Ag<sub>2</sub>CdGeTe<sub>2</sub>Se<sub>2</sub> (C2), substitutional iodine impurity at the tellurium site (I<sub>Te</sub>) / ML-HSE06 (remark: further charges may be stable) / (0/+) CTL above the VBM: 0.78 eV
CaO<sub>2</sub> (C2/c), substitutional chlorine impurity at the oxygen site (Cl<sub>O</sub>) / ML-DD-RSH-CAM (remark: further charges may be stable) / (0/+) CTL above the VBM: 2.79 eV
Sc4SeS5 (C2/m), I on Se's site / ML-HSE06 (remark: further charges may be stable) / (0/+) CTL above the VBM: 0.94 eV
MgCd<sub>4</sub>Si<sub>6</sub>Sn<sub>2</sub>Hg<sub>3</sub>As<sub>16</sub> (P2<sub>1</sub>/c), missing arsenic atom (V<sub>As</sub>) / ML-HSE06 (remark: further charges may be stable) / (0/+) CTL above the VBM: 0.48 eV